# Predictions of a model fitted to DFT for known or invented materials

We ran ML-r2SCAN+rVV10 on MgNa2Se4 (C2) and found that its estimated dE_g^dir/d ln V is -0.10 eV. We ran ML-DFT (r2SCAN) on Na14Sr3Al4ZnIrO19 (R-3c) and found that its estimated dE_g^dir/d ln V is 0.13 eV. When PbRa2S4 (P2_1/c) is calculated with ML-DFT (r2SCAN), the estimated dE_g^dir/d ln V is -0.63 eV. We ran ML-r2SCAN+rVV10 on Te4H6CuO6 (P2_1/c) and found that its estimated dE_g^dir/d ln V is 0.79 eV. We ran ML-DFT (r2SCAN) on BaZn(SO4)2 (P-3) and found that its estimated dE_g^dir/d ln V is -4.14 eV. We ran ML-r2SCAN+U on Mn2RhRuO6 (P2_1/c) and found that its estimated dE_g^dir/d ln V is 0.15 eV. We ran ML-r2SCAN+rVV10 on CaAg2TeSe (P3m1) and found that its estimated dE_g^dir/d ln V is -1.69 eV.